Estimated by a model fitted to DFT

ML-estimated r2SCAN+rVV10 gives a film of PdTe(10-10) on Pd4S(100) a W_sep of 2.18 J m⁻². ML-estimated r2SCAN+rVV10 predicts that a film of TiH2(101) on V3S(101) has a W_sep of 2.68 J m⁻².